Task: estimate the ML-r2SCAN+rVV10 with HSE06 band edges result for Al3Sc(111) on Sc2O3(110) (bixbyite structure).
Answer: Schottky barrier to the conduction band 1.6 eV